Surrogate-model predictions

garnet Al5O12Y3, As_i migration, q=-1 | surrogate DFT-r2SCAN | migration barrier: 0.71 eV
zircon-type HfO4Si, Bi_i migration, q=+5 | ML-DFT-r2SCAN | migration barrier: 1.55 eV
3C-CSi, vacancy-mediated iron diffusion on the carbon sublattice, q=+2 | ML-DFT-r2SCAN | migration barrier: 5.82 eV
La2O3 (space group P-3m1), C migration by the interstitial mechanism, hexagonal, charge 0 | ML-predicted DFT-r2SCAN | migration barrier: 1.6 eV
wurtzite BeO, Ge_i migration, q=+4 | surrogate DFT-r2SCAN | migration barrier: 2.84 eV
wurtzite AlN, Pt_i migration, q=+2 | ML-predicted DFT-HSE06 | migration barrier: 1.68 eV
rock-salt NTi, vacancy-mediated platinum diffusion on the nitrogen sublattice | ML-estimated DFT-r2SCAN | migration barrier: 3.62 eV
cuprite Cu2O, S_i migration, q=+2 | ML-estimated DFT-r2SCAN | migration barrier: 0.83 eV
rutile GeO2, H_i migration, q=-1 | ML-DFT-HSE06 | migration barrier: 0.79 eV
LaAlO3 (space group R-3c), Y migration by the interstitial mechanism, rhombohedral, charge +3 | ML-predicted DFT-r2SCAN | migration barrier: 2.12 eV
ZrO2 (space group P21/c), vanadium migration by the interstitial mechanism, monoclinic, charge +1 | ML-predicted DFT-r2SCAN | migration barrier: 2.7 eV
bulk 2H-S2W, Mo_i migration, q=+1 | ML-DFT-r2SCAN | migration barrier: 1.3 eV
rutile O2Ti, Ge_i migration, q=+2 | surrogate DFT-HSE06 | migration barrier: 0.88 eV
zinc-blende GaP, vacancy-mediated nitrogen diffusion on the phosphorus sublattice, q=+1 | estimated DFT-HSE06 | migration barrier: 2.82 eV
corundum Al2O3, vacancy-mediated phosphorus diffusion on the oxygen sublattice, q=-1 | estimated DFT-r2SCAN | migration barrier: 4.88 eV
β-Ga2O3, interstitial vanadium diffusion, q=+5 | ML-DFT-r2SCAN | migration barrier: 1.04 eV